Surrogate-model predictions

| Compound | Symmetry | Case | Functional | Remark | Result |
|---|---|---|---|---|---|
| monoclinic hafnium oxide | P2₁/c, #14 | nearest-neighbor Sc(Hf)–Cu(Hf) pair | ML-estimated HSE06 | shallow levels aren't counted | transition level ε(+/0) measured from the VBM 0.53 eV |
| gallium nitride | - | nearest-neighbor Hᵢ–Mo(Ga) pair | ML-HSE06 | - | binding energy Eb (> 0 is attractive) for Mo(Ga)• + Hᵢ′ -> (Mo(Ga)–Hᵢ)× 1.46 eV |
| 4H-SiC | P63mc | vanadium (V, which isn't a vacancy) on Si's site next to interstitial Co | ML-predicted HSE06 | - | binding energy Eb (> 0 is attractive) for vanadium(Si)′ + Coᵢ• -> (vanadium(Si)–Coᵢ)× 1.29 eV |
| zinc telluride | - | nearest-neighbor Oᵢ–Va(Zn) pair | surrogate HSE06 | shallow levels aren't counted | transition level ε(0/-) measured from the VBM 0.45 eV |
| silicon | - | nearest-neighbor Se(Si)–Mg(Si) pair | ML-HSE06 | - | binding energy Eb (> 0 is attractive) for p-type limit, EF = Ev 1.63 eV |
| ZrSiO4 | I41/amd | Sc on Si's site next to Ta on Zr's site | ML-predicted HSE06 | - | binding energy Eb (> 0 is attractive) for p-type limit, EF = Ev 0.07 eV |
| β-gallium oxide | C2/m, #12 | nearest-neighbor Kᵢ–Li(Ga) pair | ML-predicted HSE06 | shallow levels aren't counted | transition level ε(2+/+) measured from the VBM 0.61 eV |
| rhombohedral perovskite lanthanum aluminate | - | nearest-neighbor Hᵢ–Cu(Al) pair | ML-estimated HSE06 | shallow levels aren't counted | transition level ε(+/0) measured from the VBM 0.93 eV |
| gallium arsenide | - | nearest-neighbor Feᵢ–Ta(Ga) pair | ML-predicted HSE06 | - | binding energy Eb (> 0 is attractive) for p-type limit, EF = Ev -0.53 eV |
| bixbyite In2O3 | Ia-3 | Se on O's site next to interstitial Mn | ML-predicted HSE06 | shallow levels aren't counted | transition level ε(5+/3+) measured down from the CBM 2.02 eV |
| zinc oxide | - | nearest-neighbor Nᵢ–Al(Zn) pair | ML-HSE06 | shallow levels aren't counted | transition level ε(2+/+) measured down from the CBM 2.18 eV |
| hexagonal lanthanum oxide | P3̄m1, #164 | nearest-neighbor Zr(La)–Mg(La) pair | ML-predicted HSE06 | shallow levels aren't counted | transition level ε(2+/0) measured from the VBM 0.74 eV |
| θ-alumina | C2/m, #12 | nearest-neighbor Cᵢ–Ga(Al) pair | surrogate HSE06 | shallow levels aren't counted | transition level ε(3+/2+) measured from the VBM 0.48 eV |
| α-quartz silica | - | nearest-neighbor Oᵢ–Liᵢ pair | ML-HSE06 | - | binding energy Eb (> 0 is attractive) for p-type limit, EF = Ev -0.88 eV |
| α-tin monoxide | - | nearest-neighbor Y(Sn)–Cu(Sn) pair | ML-predicted HSE06 | - | binding energy Eb (> 0 is attractive) for neutral defects 0.78 eV |
| cubic BAs | F-43m | Te on As's site next to interstitial C | ML-estimated HSE06 | - | binding energy Eb (> 0 is attractive) for Te(As)• + Cᵢ× -> (Te(As)–Cᵢ)• 0.2 eV |